Approximate values from a learned model for possibly hypothetical materials

[ML-r²SCAN] Bi₂Te₂Se (Cm, no. 8): ε(0) = 70
[ML-r²SCAN] SnAg₄ (I4/mmm, no. 139): plasma frequency ωp = 7.3 eV
[ML-r²SCAN] Ba₂Ir₂Al₃ (C2/m, no. 12): formation energy from the elements = -0.6 eV atom⁻¹
[ML-r²SCAN] Sr₂₁Ca₃VSi₇O₄ (P2₁/c, no. 14): G = 26 GPa
[ML-HSE] FePtInO₅ (P1, no. 1): optical permittivity ε_opt = 5.9
[ML-r²SCAN+rVV10 with HSE06 band edges] CuPd (110)/LaOBr (001) interface: n-SBH = 1.6 eV
[ML-HSE] K₂InCr₂HfS₈ (C2/m, no. 12): predicted energy gap = 0.0 eV
[ML-r²SCAN+rVV10] NaCa2Cl5 (Cmcm) (remark: without LO-TO splitting): ω_max(Γ) = 296 cm-1
[ML-r²SCAN] (112)-oriented SrMg₂RuGa surface (P4/mmm, no. 123): surface energy σ = 1.0 J m⁻²
[an ML model of a dielectric-dependent hybrid + SOC] junction between SrTiO₃ and LaIn₀.₅Ga₀.₅O₃, strained to PbTiO₃ (001) (remark: this method failed a lab check): conduction band offset ΔEc (positive if lower in SrTiO₃) = 1.7 eV
[ML-r²SCAN] NaTiAl (P4/nmm): bulk modulus = 31 GPa
[ML-r²SCAN with HSE06 band edges] Sc₃AlO₆ (P1̄, no. 2), Br_O (remark: further charges may be stable): trap level Et − Ev (+/0) = 5.2 eV
[ML-r²SCAN] MgHfGa₂ (P4/mmm, no. 123): plasma frequency ωp = 5.8 eV
[ML-HSE] (012)-oriented Hf₂MoS₆ surface (P1̄, no. 2), from the bulk band edges: VBM depth below vacuum = 6.3 eV
[ML-r²SCAN+rVV10] (001)-oriented KY₄InTe₄ surface (P2/m, no. 10): surface energy σ = 0.4 J m⁻²
[ML-r²SCAN+rVV10] CdZnIn₄Se₄S₄ (P4̄, no. 81): CBM effective mass = 0.19 mₑ
[ML-r²SCAN+rVV10] KCu2SSe4 (P3121): bulk modulus = 37 GPa
[ML-r²SCAN+rVV10] amorphous 66.1La₂O₃·20.3TiO₂·10.2ZrO₂·3.4Ta₂O₅ (remark: a learned potential made the glass): formation energy relative to the pure elements = -3.7 eV atom⁻¹
[ML-r²SCAN] Li₄B₃C₉ (Amm2, no. 38), V_Li⁰, Li-rich chemical potentials: E_f = 1.6 eV
[ML-r²SCAN] Ti₂GeSO₇ (P1, no. 1) (remark: without LO-TO splitting): ω_max(Γ) = 1037 cm-1
[ML-r²SCAN with HSE06's shift] amorphous Ga₂₀Si₁₁Se₆₉ (remark: a learned potential made the glass; this method failed a lab check): predicted Tauc gap = 1.7 eV
[ML-r²SCAN+U] CuMn₃(MoO₄)₄ (Pm, no. 6): formation energy from the elements = -1.9 eV atom⁻¹
[ML-r²SCAN] Au3Y on amorphous HfSiO4 (remark: a learned potential made the glass): work of separation W_sep without relaxation = 1.3 J m⁻²
[ML-HSE] Cu₃MgNi₄N₁₆O₄₈ (C2, no. 5): predicted energy gap = 3.1 eV
[ML-r²SCAN+rVV10] Mg (0001)/ε-TaN-type TaN (101̄1) interface (remark: this method failed a lab check): work of separation = 2.1 J m⁻²
[ML-HSE] Hf3TiSb2As2 (R3m): predicted energy gap = 0.0 eV
[ML-r²SCAN+rVV10 on a learned potential's paths] Rb₅Se₂SF (P1, no. 1), F vacancy hopping, ion charge: 1, path: the easiest: migration barrier Em = 1.1 eV
[ML-r²SCAN+rVV10] Cs₃BrF₂ (Immm, no. 71): CBM effective mass = 0.4 mₑ
[ML-r²SCAN+rVV10 with HSE06 band edges] Ba₂HfS₄ (P2₁/m, no. 11), Hfᵢ (remark: further charges may be stable): trap level Et − Ev (+/0) = 3.0 eV
[ML-r²SCAN] Ti20Cr7Ga2NiPd7 (R-3m): predicted energy gap = 0.0 eV
[an ML model of a dielectric-dependent hybrid + SOC] β-AlGaO3/β-Al0.75Ga1.25O3 on β-Al0.5Ga1.5O3(001) (remark: this method failed a lab check): valence band offset ΔEv (positive if lower in β-Al₀.₇₅Ga₁.₂₅O₃) = -0.1 eV
[ML-r²SCAN] ordered PtSe₀.₄S₀.₆ (C222₁, no. 20), temperature: 300: average lattice thermal conductivity κL at 300 K without isotope scattering (Boltzmann transport equation, r2SCAN) = 32 W/(m·K)